formula  space group  system  functional  remark  result
HgCo3LiBa3O8  Pc  -  ML-r2SCAN+U  -  estimated bandgap energy 1.54 eV
CsAlZnSe3  P21  -  ML-r2SCAN+rVV10 and HSE06  -  static εr 7.9
Sn2TiO4  P4_2/mbc  (110) facet, from the bulk band edges  ML-HSE06  -  VBM depth below vacuum 4.80 eV
Ti-terminated orthorhombic perovskite-structured CaTiO3(010) with a Pd(111) overlayer  -  -  ML-r2SCAN+rVV10 with HSE06 band edges  -  n-type Schottky barrier height 1.00 eV
Zn2SnO4 (zinc orthostannate)  Imma  nickel-for-zinc substitution  ML-r2SCAN with HSE06 band edges  further charges may be stable  charge-state transition level (0/−1) referenced to the VBM 3.40 eV
Al2O3 with an IrAl overlayer  -  -  ML-r2SCAN  a learned potential made the glass; this method failed a lab check  effective work function (EWF) 4.17 eV
a-SiO2/a-HfO2 interface with Lu–Mg oxide interlayer (cation ratio 75:25)  -  -  ML-r2SCAN  a learned potential made the glass; this method failed a lab check; the HfO2 is largely crystalline  threshold voltage shift ΔVth -0.264 V
TiSnF6  Fm-3m  -  ML-r2SCAN  -  r2SCAN electronic dielectric constant 2.68
MgZn2Cd2Te5  P-31m  -  ML-r2SCAN and r2SCAN+rVV10  -  ε_inf 8.1
AlxGa1−xP (x = 0.125)–Al0.6875Ga0.3125As0.375P0.625 heterointerface on a (110) GaAs0.5P0.5 substrate  -  -  ML-HSE06 + SOC  this method failed a lab check  conduction-band edge of Al0.6875Ga0.3125As0.375P0.625 above that of Al0.125Ga0.875P -0.22 eV
V8SbAs7O40  P4/mmm  -  ML-r2SCAN  without LO-TO splitting  highest-frequency Γ mode without LO–TO splitting 1039 cm^-1
Pm-3m BaSnO3(110) on F-43m CdTe(110)  -  -  ML-r2SCAN+rVV10 with HSE06 band edges  -  valence-band edge of BaSnO3 above that of CdTe -2.30 eV
ZnAuMgY  I-4  -  ML-PBEsol  -  shear modulus G 25.7 GPa
P4/mmm MnPt(001) on Fm-3m GeTe(111)  -  -  ML-r2SCAN+rVV10 with HSE06 band edges  this method failed a lab check  n-type Schottky barrier height 0.13 eV
Ru(10-11)/monolayer HfS2  -  -  ML-r2SCAN+rVV10 with HSE06 band edges  this method failed a lab check  n-type Schottky barrier height 0.49 eV
PtTa6Sb  Pm-3  -  ML-r2SCAN  -  B0 215 GPa
Al2Cd4Ba  I4/mmm  -  ML-r2SCAN  -  E_f -0.14 eV/atom
Au4Mg3  R-3  -  ML-HSE06  -  estimated bandgap energy 0.00 eV
amorphous Ga45Se28Ge27 oxide  -  -  ML-r2SCAN  a learned potential made the glass  ε(0) 8.5
IrO2(110)/monolayer phosphorene  -  -  ML-r2SCAN+rVV10 with HSE06 band edges  this method failed a lab check  n-type Schottky barrier height 0.30 eV
P63/mmc InSe(0001) on C2/m Zn2V2O7(021)  -  -  ML-r2SCAN+rVV10  this method failed a lab check  work per unit area to separate the interface into two free surfaces 0.22 J/m^2
Mo2YRbO8  P2/c  -  ML-HSE06  -  ε_inf 3.32
CuEuF7  P2_1/c  Cu/Eu site exchange, charge: 0  ML-r2SCAN+U  -  formation energy of a pair of neighbouring anti-site defects 2.35 eV
ordered Sr0.5Ca0.5Sn3  P4/mmm  -  ML-r2SCAN  -  E_f -0.35 eV/atom